Estimated by a model fitted to DFT

diamond-cubic C [Fd-3m], interstitial vanadium diffusion, 2+ charge state
functional: ML-r2SCAN meta-GGA
migration barrier: 2.46 eV

bulk 2H-WSe2 [P6_3/mmc], interstitial chromium diffusion, 2+ charge state
functional: ML-r2SCAN meta-GGA
migration barrier: 1.06 eV